According to ML-r²SCAN with HSE06 band edges, PtIn2 deposited on gallium arsenide (110) (remark: this method failed a lab check) has an Ec − EF at the interface of 0.8 eV.

At the ML-r²SCAN with HSE06 band edges level, HfMo2 deposited on In2AsP (110) (remark: this method failed a lab check) shows an Ec − EF at the interface of -0.1 eV.